# Approximate values from a learned model (not first-principles results)

ML-r²SCAN+rVV10 run on amorphous As20Al17Te4Se59 (remark: a learned potential made the glass) finished: E_form = -0.36 eV per atom
ML-r²SCAN+rVV10 run on germanium-tellurium-selenium glass (13 at.% Ge, 46 at.% Te and 41 at.% Se) (remark: a learned potential made the glass) finished: E_form = 0.00 eV per atom